A fitted model's guesses for real and hypothetical materials (not simulated directly).

Task: estimate the ML-r2SCAN+rVV10 with HSE06 band edges result for H on the S site (H_S) in Bi₂AsS₂ (space group C2/m) (at the chemical potential limit most favorable to the defect) (remark: further charges may be stable).
Answer: formation energy with Fermi level at valence band top (charge +1) 1.18 eV

Q: What does ML-r2SCAN with HSE06 band edges give for Cl on the O site (Cl_O) in CaSiO₃ (space group P1̄) (at the chemical potential limit most favorable to the defect) (remark: further charges may be stable)?
A: The formation energy with Fermi level at valence band top (charge +1) is -1.74 eV.

Task: estimate the ML-r2SCAN with HSE06 band edges result for In on the Zn site (In_Zn) in Zn₂As₂O₇ (space group C2/c) (at the chemical potential limit most favorable to the defect) (remark: further charges may be stable).
Answer: formation energy with Fermi level at valence band top (charge +1) -2.23 eV

Task: estimate the ML-r2SCAN with HSE06 band edges result for Ni on the Sn site (Ni_Sn) in Ba₆SnNb₄O₁₈ (space group R3̄m) (at the chemical potential limit most favorable to the defect) (remark: further charges may be stable).
Answer: formation energy with Fermi level at valence band top (charge +1) 0.87 eV

Q: What does ML-r2SCAN+rVV10 with HSE06 band edges give for V on Mg's site in MgCd4Te5 (space group I-4m2) (in the growth that favours it most) (remark: further charges may be stable)?
A: The formation energy with Fermi level at valence band top (charge +1) is 0.18 eV.

Q: What does ML-r2SCAN with HSE06 band edges give for P on Mg's site in MgSiP2 (space group I-42d) (in the growth that favours it most) (remark: further charges may be stable)?
A: The formation energy with Fermi level at valence band top (charge +1) is 0.79 eV.

Task: estimate the ML-r2SCAN+rVV10 with HSE06 band edges result for a native Bi interstitial (Biᵢ) in LaBi₃Se₆ (space group P2₁/m) (at the chemical potential limit most favorable to the defect) (remark: further charges may be stable).
Answer: formation energy with Fermi level at valence band top (charge +1) 0.67 eV

Q: What does ML-r2SCAN with HSE06 band edges give for Ni on the O site (Ni_O) in KTcO₄ (space group I4₁/a) (at the chemical potential limit most favorable to the defect) (remark: further charges may be stable)?
A: The formation energy with Fermi level at valence band top (charge +1) is -0.14 eV.

Task: estimate the ML-r2SCAN+rVV10 with HSE06 band edges result for O on the As site (O_As) in Ba(AsF₆)₂ (space group P1) (at the chemical potential limit most favorable to the defect) (remark: further charges may be stable).
Answer: formation energy with Fermi level at valence band top (charge +1) 3.19 eV

Task: estimate the ML-r2SCAN with HSE06 band edges result for a H interstitial (Hᵢ) in Ga₃₁BiAs₈P₂₄ (space group R3m) (at the chemical potential limit most favorable to the defect) (remark: further charges may be stable).
Answer: formation energy with Fermi level at valence band top (charge +1) 1.19 eV

Task: estimate the ML-r2SCAN+rVV10 with HSE06 band edges result for In on the Cd site (In_Cd) in HgCd₃Se₄ (space group Pmn2₁) (at the chemical potential limit most favorable to the defect) (remark: further charges may be stable).
Answer: formation energy with Fermi level at valence band top (charge +1) -0.95 eV

Q: What does ML-r2SCAN with HSE06 band edges give for a H interstitial (Hᵢ) in ZnSnAsP (space group I2₁2₁2₁) (at the chemical potential limit most favorable to the defect) (remark: further charges may be stable)?
A: The formation energy with Fermi level at valence band top (charge +1) is 0.86 eV.

Task: estimate the ML-r2SCAN with HSE06 band edges result for Nb on Ti's site in TiO2 (space group Pbca) (in the growth that favours it most) (remark: further charges may be stable).
Answer: formation energy with Fermi level at valence band top (charge +1) -2.66 eV

Task: estimate the ML-r2SCAN with HSE06 band edges result for Ca on La's site in La2Hf2O7 (space group Fd-3m) (in the growth that favours it most) (remark: further charges may be stable).
Answer: formation energy with Fermi level at valence band top (charge +1) 1.27 eV

Q: What does ML-r2SCAN with HSE06 band edges give for a vacancy on the Ga sublattice (V_Ga) in Ga₂SbP (space group P4̄m2) (at the chemical potential limit most favorable to the defect) (remark: further charges may be stable)?
A: The formation energy with Fermi level at valence band top (charge +1) is 2.46 eV.

Q: What does ML-r2SCAN+rVV10 with HSE06 band edges give for Y on Cd's site in CdIn2Cl2F2 (space group C2/m) (in the growth that favours it most) (remark: further charges may be stable)?
A: The formation energy with Fermi level at valence band top (charge +1) is -0.34 eV.

Q: What does ML-r2SCAN with HSE06 band edges give for Sb on the Sn site (Sb_Sn) in Cu₂CdSnSe₂S₂ (space group C2) (at the chemical potential limit most favorable to the defect) (remark: further charges may be stable)?
A: The formation energy with Fermi level at valence band top (charge +1) is 0.32 eV.

Task: estimate the ML-r2SCAN with HSE06 band edges result for Nb on the Hf site (Nb_Hf) in SrHfZrO₅ (space group Pna2₁) (at the chemical potential limit most favorable to the defect) (remark: further charges may be stable).
Answer: formation energy with Fermi level at valence band top (charge +1) -2.85 eV

Task: estimate the ML-r2SCAN with HSE06 band edges result for a H interstitial (Hᵢ) in Sr₃(PO₄)₂ (space group R3̄m) (at the chemical potential limit most favorable to the defect) (remark: further charges may be stable).
Answer: formation energy with Fermi level at valence band top (charge +1) -2.03 eV

Q: What does ML-r2SCAN+rVV10 with HSE06 band edges give for Zr on the Y site (Zr_Y) in LaYS₃ (space group Cmcm) (at the chemical potential limit most favorable to the defect) (remark: further charges may be stable)?
A: The formation energy with Fermi level at valence band top (charge +1) is -1.38 eV.

Q: What does ML-r2SCAN with HSE06 band edges give for Li on the Mg site (Li_Mg) in AgMg₂InS₄ (space group I4̄2m) (at the chemical potential limit most favorable to the defect) (remark: further charges may be stable)?
A: The formation energy with Fermi level at valence band top (charge +1) is 0.98 eV.

Task: estimate the ML-r2SCAN with HSE06 band edges result for Mo on V's site in ScVO4 (space group P-1) (in the growth that favours it most) (remark: further charges may be stable).
Answer: formation energy with Fermi level at valence band top (charge +1) -3.10 eV

Q: What does ML-r2SCAN with HSE06 band edges give for Li on the Mg site (Li_Mg) in double perovskite Ca₂MgWO₆ (at the chemical potential limit most favorable to the defect) (remark: further charges may be stable)?
A: The formation energy with Fermi level at valence band top (charge +1) is 0.82 eV.

Q: What does ML-r2SCAN+rVV10 with HSE06 band edges give for a H interstitial (Hᵢ) in Hg₄BeO₅ (space group I4̄) (at the chemical potential limit most favorable to the defect) (remark: further charges may be stable)?
A: The formation energy with Fermi level at valence band top (charge +1) is -0.78 eV.